# Neural-network predictions for known or invented materials

crystal	symmetry	case	method	remark	result
TiNbO3Na	C2/m	-	ML-r2SCAN+U	-	electronic dielectric constant 8.00
Li2SbAsO4F4	P6_3/mmc	-	an ML model of an optimally tuned hybrid with spin-orbit coupling	-	predicted VBM–CBM gap 7.56 eV
amorphous Fe62Si27Al11 oxynitride with 10% N	-	-	ML-r2SCAN+rVV10	a learned potential made the glass	mass density ρm 4.02 g/cc
CaZr0.25Sn0.75O3/LaAl0.5Lu0.5O3 heterostructure (substrate: PrScO3(001))	-	-	an ML model of a dielectric-dependent hybrid with spin–orbit coupling	this method failed a lab check	valence band offset of CaZr0.25Sn0.75O3 with respect to LaAl0.5Lu0.5O3 -0.93 eV
rhombohedral LaAlO3(10-14)/cubic La2O3(110) stack	-	-	ML-r2SCAN+rVV10 with HSE06 band edges	-	valence band offset of LaAlO3 with respect to La2O3 -0.38 eV
Ca2CdSbTe3As2	P2_1/m	-	ML-hybrid DFT (HSE06)	-	predicted VBM–CBM gap 0.00 eV
Hf4Ti2Si3N9	Amm2	-	ML-DFT (r2SCAN)	-	shear modulus 160 GPa
bilayer CsHg5F11	-	-	ML-r2SCAN+rVV10	this method failed a lab check	W_sep 0.478 J m-2
Ac4Al3InO12	P1	-	ML-r2SCAN, without spin-orbit coupling, over all directions	-	electron effective mass 0.43 m₀
Li2SrSnS4	P-1	-	ML-r2SCAN, averaged at 300 K, over all directions	-	mean hole effective mass mh* 1.27 m₀
amorphous Mg0.5Si0.38Ti0.07Ba0.05O1.45	-	-	ML-r2SCAN+rVV10	a learned potential made the glass	energy of formation from the elements -3.04 eV per atom
ScMg	Pm-3m	Mg and Sc on each other's sites, charge: 0	ML-DFT (r2SCAN)	-	formation energy of a close antisite pair 0.70 eV